Values estimated by a neural network for known or invented materials (not calculations):

Sr3SiO(100) with a hexagonal BN(0001) overlayer by ML-r2SCAN+rVV10 with HSE06 band edges => conduction band discontinuity ΔE_c (positive if higher in BN) 0.1 eV
R-3m RbDyO2(10-14) on Fm-3m Rb2O(110), fit 4 by ML-r2SCAN+rVV10 with HSE06 band edges (remark: 4f levels left out) => conduction band discontinuity ΔE_c (positive if higher in RbDyO2) 1.4 eV